Compound	Space group	Method	Remark	ω$_{max}$(Γ) [cm-1]
monoclinic C$_6$H$_8$KN$_5$O$_2$	C2/c, no. 15	ML-r2SCAN+rVV10	without LO-TO splitting	3449